Surrogate-model predictions

## P-421c Pd4Se(100) on R-3c Zr3O(10-11)
estimated r2SCAN+rVV10 results
work of interfacial separation: 4.6 J/m^2

## AuSn4 (001) with a SrTl (111) overlayer
estimated r2SCAN+rVV10 results
work of interfacial separation: 1.4 J/m^2

## Fm-3m NbC(100) on P-3m1 BaMg2As2(10-11)
estimated r2SCAN+rVV10 results
remark: this method failed a lab check: work of separation
work of interfacial separation: 0.7 J/m^2

## Bi2OS2 (001) with a ScSe (100) overlayer
estimated r2SCAN+rVV10 results
remark: this method failed a lab check: work of separation
work of interfacial separation: 1.1 J/m^2

## SrSb2O6 (10-12) with a ZrC (100) overlayer
estimated r2SCAN+rVV10 results
remark: this method failed a lab check: work of separation
work of interfacial separation: 1.6 J/m^2

## Pt5Se4 (001) with a NdHg (110) overlayer
estimated r2SCAN+rVV10 results
work of interfacial separation: 2.3 J/m^2

## MgO (100) with an YCuS2 (100) overlayer
estimated r2SCAN+rVV10 results
work of interfacial separation: 0.4 J/m^2

## Fe(110) on Al-ended Ti3AlC2(0001) (312 MAX structure)
estimated r2SCAN+rVV10 results
remark: this method has passed no lab check, and failed one on pairs that react
work of separation (WoS): 3.8 J/m^2

## Nb5B6 (010) with a TiSb2 (110) overlayer
estimated r2SCAN+rVV10 results
work of interfacial separation: 2.9 J/m^2

## MnO2 (100) with a TaB (111) overlayer
estimated r2SCAN+rVV10 results
remark: this method failed a lab check: work of separation
work of interfacial separation: 3.3 J/m^2

## Ge3N4 (10-10) with a ScPd3 (100) overlayer
estimated r2SCAN+rVV10 results
remark: this method failed a lab check: work of separation
work of interfacial separation: 2.8 J/m^2

## MgPd (110) with a LaSn3 (110) overlayer
estimated r2SCAN+rVV10 results
work of interfacial separation: 1.7 J/m^2

## RbLaSe2 (0001) with a ZrSe2 (0001) overlayer
estimated r2SCAN+rVV10 results
work of interfacial separation: 0.3 J/m^2

## CdGeAs2 (100) with a WC (10-10) overlayer
estimated r2SCAN+rVV10 results
remark: this method failed a lab check: work of separation
work of interfacial separation: 1.8 J/m^2

## NaLuS2 (10-14) with a Zr5Ge3 (10-10) overlayer
estimated r2SCAN+rVV10 results
remark: this method failed a lab check: work of separation
work of interfacial separation: 1.6 J/m^2

## Si3Ge (112) [diamond structure (110)] with an orthorhombic CaSnO3 (001) overlayer
estimated r2SCAN+rVV10 results
work of interfacial separation: 2.6 J/m^2

## Ti3Al (0001) with an AcH2 (110) overlayer
estimated r2SCAN+rVV10 results
work of interfacial separation: 1.7 J/m^2

## YF3 (010) with a cubic C (111) overlayer
estimated r2SCAN+rVV10 results
work of interfacial separation: 0.3 J/m^2

## Mg (0001) with a LaGa2 (10-11) overlayer
estimated r2SCAN+rVV10 results
work of interfacial separation: 1.5 J/m^2

## R-3m LiRhO2(0001) on I-42d CuAlTe2(103)
estimated r2SCAN+rVV10 results
work of interfacial separation: 0.6 J/m^2

## Fm-3m GeTe(100) on Pnnm OsP2(101)
estimated r2SCAN+rVV10 results
work of interfacial separation: 1.7 J/m^2

## Nb2B3 (111) with a FeRh (110) overlayer
estimated r2SCAN+rVV10 results
work of interfacial separation: 3.9 J/m^2

## Fm-3m Cu(110) on P21/c Ba2TiO4(001)
estimated r2SCAN+rVV10 results
remark: this method failed a lab check: work of separation
work of interfacial separation: 0.9 J/m^2

## Fm-3m YH2(111) on Pnnm RuAs2(001)
estimated r2SCAN+rVV10 results
remark: this method failed a lab check: work of separation
work of interfacial separation: 2.3 J/m^2